Estimates for ideal, clean interfaces

Task: estimate the estimated r2SCAN+rVV10 result for monoclinic NbTe₂(201̄) on top of cubic CeO₂(111) (remark: this method failed a lab check: work of separation).
Answer: work of separation 0.47 J/m²

Task: estimate the estimated r2SCAN+rVV10 result for Pm-3m MgPd(111) on Fm-3m Co2MnSi(110).
Answer: work of separation 2.97 J/m²

Q: What does estimated r2SCAN+rVV10 give for cubic Ir(110) on top of orthorhombic TiP₂S₆(100) (remark: this method failed a lab check: work of separation)?
A: The work of separation is 1.81 J/m².

Task: estimate the estimated r2SCAN+rVV10 result for cubic NiMnSb(100) on top of cubic Ca(100).
Answer: work of separation 2.35 J/m²